Predictions of a model fitted to DFT for materials that may not exist

With ML-r2SCAN+U, we obtain for the gallium protactinium zirconium oxide GaPaZrO6 (space group P-31c, trigonal) a conduction-band effective mass parallel to the ab plane of 13 m0.